Machine-learning estimates, not calculations

## monoclinic Ga2Se3(010) on top of tetragonal TlInSe2(110)
ML-predicted r2SCAN+rVV10 results
work of separation: 0.87 J/m²

## matlockite-type CaHBr(001) on top of rhombohedral CaGa2As2(10-14)
ML-predicted r2SCAN+rVV10 results
work of separation: 0.29 J/m²